ML-r2SCAN+rVV10 gives amorphous 49.6Ta2O5·18.5Al2O3·31.9SnO2 (remark: a learned potential made the glass) an elastic modulus of 105 GPa.

ML-r2SCAN+rVV10 predicts that magnesium (10-10) [P63/mmc] on a Bi2Al4O9 (010) [Pbam] substrate (remark: this method failed a lab check) has a work of interfacial separation of 1.66 J/m^2.

ML-hybrid DFT (HSE06) predicts that Si2CrBiO7 (space group Imma) has a shear modulus of elasticity of 102 GPa.

ML-r2SCAN on a learned potential's paths gives migration of the O interstitial in Ti2GeO6 (space group Cc) (ion charge: -2, path: the easiest) a migration energy barrier of 0.97 eV.

ML-hybrid DFT (HSE06) predicts that BiMn(AsO4)2 (space group Pmmm) has a predicted band-gap energy of 1.41 eV.

ML-r2SCAN+rVV10 predicts that the (111) surface of LaY2Mg3 (space group P4/mmm) has a work function of 3.25 eV.

ML-r2SCAN+rVV10 gives Th3MgMn2Cu3Te9 (space group P-3) (temperature: 300) a mean κ_lat at 300 K with no phonon–isotope scattering (r2SCAN phonon BTE) of 0.82 W/m-K.

ML-rev-vdW-DF2 gives Li2MgS3 (space group P63/mmc) a heat of formation of -1.12 eV per atom.

ML-DFT (r2SCAN) gives Sb and Al on each other's sites in Al3SbO7 (space group P-1) (charge: 0) a site-exchange energy for two neighboring atoms of 2.07 eV.

ML-hybrid DFT (HSE06) gives RbHoCoSe3 (space group Cmcm) (remark: 4f levels left out) a predicted band-gap energy of 2.18 eV.

ML-r2SCAN+rVV10 predicts that double-layer Ta2AgTe4 (remark: this method failed a lab check) has an interlayer separation energy of 0.422 J/m^2.

ML-DFT (r2SCAN) predicts that Fe4Pd2Pt3 (space group C2/m) has a plasma frequency ωp of 4.92 eV.

ML-DFT (r2SCAN) gives the (013) surface of PtAuGa2 (space group Pmc21) an OOH adsorption energy using the regularized-restored SCAN (r²SCAN) functional of 3.06 eV.

ML-DFT (r2SCAN) predicts that Lu2Hf2O7 (space group Fd-3m) has a static dielectric constant κ of 43.0.

ML-DFT (r2SCAN) predicts that the (11-20) surface of HfTi2Al2In2Mo (space group R3m) has a work function of 4.42 eV.

ML-hybrid DFT (HSE06) gives Cs3Rb2AgAs2 (space group P63/mmc) a predicted band-gap energy of 0.89 eV.